Estimates for ideal, clean interfaces

P6_3/mmc Hf(0001) grown on Fd-3m ZrW2(110) by ML-r2SCAN+rVV10 → work of separation 4.8 J m⁻²
P3_112 V6C5(0001) grown on P6_3mc CdSe(0001)B by ML-r2SCAN+rVV10 (remark: this method failed a lab check: work of separation) → work of separation 1.7 J m⁻²
Immm Na2PtO2(011) grown on I4_1/amd ScVO4(101) by ML-r2SCAN+rVV10 → work of separation 1.4 J m⁻²
I4/mmm TiGa3(112) on Pbca HfO2(010) by ML-r2SCAN+rVV10 (remark: this method failed a lab check: work of separation) → work of separation 1.9 J m⁻²
Pm-3m PrMg(110) on P-3m1 Ag2F(10-10) by ML-r2SCAN+rVV10 → work of separation 3.1 J m⁻²
Fd-3m C(111) grown on P4_12_12 SiO2(101) by ML-r2SCAN+rVV10 → work of separation 2.4 J m⁻²
Pd(001) on NbO(110) (niobium monoxide structure) by ML-r2SCAN+rVV10 (remark: this method has passed no lab check, and failed one on pairs that react) → work of separation 3.6 J m⁻²
Pm-3m PrHg(111) grown on P6_3/mmc Ru(10-11) by ML-r2SCAN+rVV10 → work of separation 3.4 J m⁻²
Pm-3m NdB6(111) grown on P4_2/mnm TaO2(100) by ML-r2SCAN+rVV10 → work of separation 1.6 J m⁻²
R-3 CaMgC2O6(10-14) grown on R-3c NaNO3(10-14) by ML-r2SCAN+rVV10 → work of separation 0.9 J m⁻²
P63/mcm Zr5Al3C(10-10) on P63/mmc Ti(10-11) by ML-r2SCAN+rVV10 → work of separation 3.8 J m⁻²
Pnma IrSi(010) on Cmcm NbB(010) by ML-r2SCAN+rVV10 → work of separation 4.3 J m⁻²
Fm-3m Al(111) on Cmcm HfSi2(021) by ML-r2SCAN+rVV10 → work of separation 1.9 J m⁻²
Pmmn RuB2(001) on Fm-3m ScSe(100) by ML-r2SCAN+rVV10 → work of separation 2.6 J m⁻²
Cmcm SrSn(010) grown on F-43m BAs(110) by ML-r2SCAN+rVV10 (remark: this method failed a lab check: work of separation) → work of separation 0.8 J m⁻²
Pm-3m YbHg(110) grown on Fm-3m Co2FeAl(110) by ML-r2SCAN+rVV10 → work of separation 2.4 J m⁻²
Fm-3m Li2S(110) grown on Fm-3m Ba2MgWO6(100) by ML-r2SCAN+rVV10 → work of separation 0.8 J m⁻²
Al(001) on Ni2Si(100) (Co2Si structure) by ML-r2SCAN+rVV10 (remark: this method has passed no lab check, and failed one on pairs that react) → work of separation 3.1 J m⁻²
Si-terminated FeSi-type CoSi(111) covered by Sn(100) by ML-r2SCAN+rVV10 (remark: this method has passed no lab check, and failed one on pairs that react) → work of separation 2.2 J m⁻²
P2_13 RhSi(100) grown on Fm-3m ScS(100) by ML-r2SCAN+rVV10 → work of separation 1.7 J m⁻²
I-42d CuPN2(110) grown on I-42d CuAlS2(101) by ML-r2SCAN+rVV10 → work of separation 1.2 J m⁻²
P6_3/mmc Ti2AlC(0001) grown on Fd-3m Ge(110) by ML-r2SCAN+rVV10 (remark: this method failed a lab check: work of separation) → work of separation 3.7 J m⁻²
thortveitite-type Y2Si2O7(111) covered by Pt(001) by ML-r2SCAN+rVV10 (remark: this method failed a lab check: a work of adhesion's change between two substrates) → work of separation 1 J m⁻²
Fm-3m Rh(100) grown on R-3m Bi(0001) by ML-r2SCAN+rVV10 → work of separation 2.5 J m⁻²